Calculated results with some random noise added

At the approximate HSE06 level, the Zr_{Hf}–La_{Hf} complex in monoclinic hafnium dioxide shows an E_bind for La_{Hf}^{0} + Zr_{Hf}^{0} → (La_{Hf}–Zr_{Hf})^{0} (positive = bound) of 0.07 eV. At the approximate HSE06 level, the Mn_{Ga}–C_{Ga} complex in wurtzite gallium(III) nitride shows an E_bind for neutral defects (positive = bound) of 2.75 eV. According to approximate HSE06, the Vac_{Si}–Vac_{Si} complex in diamond cubic silicon has an E_bind for Vac_{Si}^{0} + Vac_{Si}^{+} → (Vac_{Si}–Vac_{Si})^{+} (positive = bound) of 2.51 eV. At the approximate HSE06 level, the Ga_{Al}–Cl_{O} complex in corundum (aluminium oxide) shows an E_bind for Cl_{O}^{+} + Ga_{Al}^{+} → (Cl_{O}–Ga_{Al})^{2+} (positive = bound) of 0 eV. At the approximate HSE06 level, F on O's site next to Mg on Ga's site in beta-Ga2O3 in C2/m shows an E_bind for Fermi level at the host's own trapped hole's level (positive = bound) of 0.42 eV.